Rough figures, taken from calculations and perturbed at random

When interstitial H paired with substitutional C on the O site in monoclinic HfO₂ is calculated with approximate HSE06 (remark: C_O–H_i(+5) may not be converged), the transition level (+5/+3) above Ev is 2.06 eV.
We ran approximate HSE06 on W on Hf's site next to Y on Zr's site in HfZrO4 (space group Pc) (an ordered alloy) (remark: some electrons of W_Hf–Y_Zr(-4) may be the host's own) and found that its transition level (−3/−4) above Ev is 4.54 eV.
When Ge on Zr's site next to Sc on Zr's site in monoclinic ZrO2 (space group P21/c) is calculated with approximate HSE06, the acceptor level (0/−1) above Ev is 0.84 eV.
We ran approximate HSE06 on substitutional vanadium on the Si site paired with substitutional Cl on the C site in 4H-SiC and found that its triple donor level (+3/+2) above Ev is 0.14 eV.
We ran approximate HSE06 on F on O's site next to S on O's site in β-Ga2O3 (space group C2/m) and found that its transition level (+3/+1) above Ev is 1.08 eV.
When substitutional In on the Sn site paired with substitutional Al on the Sn site in cassiterite (SnO₂) is calculated with approximate HSE06, the double acceptor level (−1/−2) above Ev is 1.46 eV.